Surrogate-model predictions

surrogate HSE06 run on molybdenite (MoS2) (space group P63/mmc), nearest-neighbor pair of an extra, interstitial O atom and K in place of one Mo atom (remark: shallow levels aren't counted) finished: transition level above valence band (+1/0) = 0.13 eV
ML-HSE06 run on ceria (CeO2), Ti substituting for Ce next to a V_Ce vacancy (remark: shallow levels aren't counted) finished: position of the 0/-1 level above the VBM = 1.35 eV
estimated HSE06 run on silicon, silver atom occupying a silicon site next to an extra, interstitial nickel atom (remark: shallow levels aren't counted) finished: thermodynamic charge transition level (+1/0) from the valence band = 0.2 eV
ML-predicted HSE06 run on Ge-I, Zn occupying one Ge site adjacent to one In atom in place of a host Ge atom (remark: shallow levels aren't counted) finished: thermodynamic charge transition level (-1/-2) from the valence band = 0.33 eV
ML-estimated HSE06 run on zinc-blende GaAs (space group F-43m), Ti on Ga's site next to Zr on Ga's site (remark: shallow levels aren't counted) finished: energy of the +2/+1 transition above the valence band top = 0.39 eV
surrogate HSE06 run on alpha-Al2O3 (space group R-3c), one O atom in an interstitial position immediately neighbouring S on the O sublattice (remark: shallow levels aren't counted) finished: transition level above valence band (+2/+1) = 2.2 eV
ML-HSE06 run on diamond, Si on C's site next to interstitial Mn (remark: shallow levels aren't counted) finished: ε(+1/0) above the valence band maximum = 3.91 eV
ML-HSE06 run on α-quartz SiO2, Mg on the Si sublattice and Be at a site normally held by Si side by side (remark: shallow levels aren't counted) finished: -3/-4 ionization level above the VBM = 5.02 eV